Estimates from a network trained on simulations for possibly hypothetical materials (not calculations)

compound	symmetry	method	remark	predicted minimum vertical band gap in the presence of SOC [eV]
LaNbRh2Bi2	Pmn21	ML-r2SCAN	-	0.84
AgRhGa4S8	Pmmm	ML-HSE06	-	1.96
MgTi4HgO9F2	P212121	ML-HSE06	-	4.11
As2TeS2	R3m	ML-HSE06	-	1.11
Ba2LaAgO4	P1	ML-r2SCAN+rVV10	-	2.76
Sr2Zn3Sb2O2	I4/mmm	ML-HSE06	-	0.34
CeSmTa6O18	P21/m	ML-HSE06	4f levels left out	2.49
Ba4Be3O9	P1	ML-HSE06	-	4.88
CsKTl2F4	P2/m	ML-HSE06	-	4.31
Sn3Se7	P1	ML-r2SCAN+rVV10	-	0.84
La6W2O15	Ccc2	ML-HSE06	-	4.26
BaY2S4	Cmcm	ML-HSE06	-	2.36
Sr4Bi6S13	P21/m	ML-r2SCAN+rVV10	-	0.73
AgIn3As2Se2	Amm2	ML-GW (G₀W₀@HSE06)	-	0.60
RbTlVAsC2O10	R-3	ML-r2SCAN	-	1.58
Ca4Cd4P5I	R-3m	ML-r2SCAN+rVV10	-	1.41
Cs3Na3GaFeS6	P-3m1	ML-HSE06	-	2.51
Li2PdPt3S8	C2/c	ML-r2SCAN	-	0.99
BaLi2Sn7As8	P21	ML-r2SCAN+rVV10	-	0.87
Li2CdBr4	P31	ML-r2SCAN+rVV10	-	3.76
Li4Y3GaTe4Se4	R-3m	ML-HSE06	-	0.94
O14H14Cu2Br2N4	C2/c	ML-r2SCAN+rVV10	-	1.65
Na2Re3Ge4TeS9	P-31m	ML-HSE06	-	1.43
RbYSeS	R3m	ML-HSE06	-	3.61